Estimates, from a fitted model

# ML-estimated melting temperature [K]; ML-estimated thermal conductivity [W/(m K)]
Pd3Rh2S2 1300 5.8
SOF2 160 1.44
TeI3 500 0.62
LiY5O8 2300 3.22
Ho26Te8Cd9 1700 6.0
SnP3Br9Cl2 360 0.56
EuIn 1200 13.6
Dy3Si2S7 (C2/m) 1500 1.36
Cu0.81Ni0.19 1200 191
BaHfTe3 1600 0.55
Y5Pt2 1600 1.15
Li3LaBr6 830 0.69
Ru0.23Rh0.77 2100 112
Ni4O3 1700 22.9
I0.2Cl1.8O7 240 2.00
BaAgPS4 1200 0.77